Estimates for ideal, clean interfaces

orthorhombic Ru4Si3(010) with a hexagonal V2AlC(0001) overlayer was studied in estimated r2SCAN+rVV10, where its work of interfacial separation equals 5.2 J/m^2.

Within estimated r2SCAN+rVV10, rhombohedral UO2F2(0001) with a hexagonal MnTe(0001) overlayer is found to have a work of interfacial separation of 0.4 J/m^2.